Learned estimates of DFT results for materials that may not exist (not calculations).

Compound & Space group & Theory & Predicted band-gap energy [eV] \\
\hline
NiYCaSe$_{3}$ & Cmcm & ML-HSE06 hybrid DFT & 1.21 \\
SrCa3Te4 & P63/mmc & ML-HSE06 hybrid DFT & 2.26 \\
Be$_{12}$BC$_{7}$ & R-3 & an ML model of an optimally tuned hybrid with spin-orbit coupling & 1.19 \\
Ga$_{14}$Li$_{2}$SrSb$_{7}$P$_{9}$ & C2/c & ML-DD-RSH-CAM with spin-orbit coupling & 1.04 \\